These calculated values have been blurred a little, so none is exact

According to approximate HSE06, the first-neighbour pair formed by the N_O substitutional defect and the O vacancy in quartz-type GeO2 (remark: N_O–v_O(0) has rearranged away from the named sites; N_O–v_O(-1) has rearranged away from the named sites) has a E(0/-1) − E_VBM of 4.12 eV.
At the approximate HSE06 level, a complex of N occupying one As site and Ga occupying one As site at nearest-neighbour separation in zinc-blende GaAs (space group F-43m) shows a transition level above valence band (+1/0) of 0.41 eV.
According to approximate HSE06, the nearest-neighbour pair of N occupying one Se site and a single Se vacancy in 2H-WSe2 has a 0/-1 charge-state transition energy above the VBM of 0.29 eV.
At the approximate HSE06 level, O at a C site paired with a missing C atom in 4H-SiC shows a transition level above valence band (0/-1) of 3.41 eV.
At the approximate HSE06 level, the nearest-neighbour pair of C occupying one O site and one Zr atom in place of a host Al atom in α-Al2O3 shows a (+1/0) level measured from the valence band maximum of 3.62 eV.
At the approximate HSE06 level, a nearest-neighbor pair of Ti on the Al site and C in place of one N atom in wurtzite AlN (remark: C_N–Ti_Al(+4) may not be converged) shows a transition level above valence band (+4/+1) of 0.56 eV.
At the approximate HSE06 level, the nearest-neighbour pair of the B_Mg substitutional defect and N on the O sublattice in periclase (MgO) shows a position of the 0/-2 level above the VBM of 6.15 eV.
At the approximate HSE06 level, an O atom occupying a N site beside substitutional C on the N sublattice in beta-Si3N4 (remark: C_N–O_N(-1) has rearranged away from the named sites; the host may rearrange around C_N–O_N(-1); C_N–O_N(-2) has rearranged away from the named sites; the host may rearrange around C_N–O_N(-2)) shows a -1/-2 thermodynamic level (from VBM) of 4.7 eV.
According to approximate HSE06, a vacant Ga site as a nearest neighbour of the N_P substitutional defect in zinc-blende GaP (space group F-43m) (remark: N_P–v_Ga can rearrange into a lower defect) has an energy of the -1/-2 transition above the valence band top of 1.25 eV.
According to approximate HSE06, Mg on B's site next to O on N's site in h-BN (space group P63/mmc) has a transition level above valence band (+1/0) of 1.09 eV.
At the approximate HSE06 level, interstitial O next to interstitial O in cubic Y2O3 (space group Ia-3) (remark: O_i–O_i(-4) is lower with its parts further apart) shows an energy of the -2/-4 transition above the valence band top of 3.02 eV.
According to approximate HSE06, the In-on-Zn substitution next to the Ag_Zn substitutional defect in wurtzite ZnO has an energy of the +1/0 transition above the valence band top of 0.34 eV.
According to approximate HSE06, Zn on the Si site beside a Se_Si substitution in diamond cubic Si (space group Fd-3m) (remark: at or just beyond a band edge in HSE06) has a ε(0/-1) referenced to the valence band edge of 1.13 eV.
At the approximate HSE06 level, the F_S substitutional defect directly beside the C_S substitutional defect in bulk 2H-MoS2 shows a ε(-1/-2) − E_V of 1.1 eV.
At the approximate HSE06 level, P substituting for Ge adjacent to a single P atom replacing Ge in Ge-I shows a +2/+1 level relative to the VBM of -0.39 eV.
At the approximate HSE06 level, C on O's site next to In on Ga's site in β-Ga2O3 (remark: C_O–In_Ga(+4) may not be converged) shows a E(+4/+3) − E_VBM of 2.32 eV.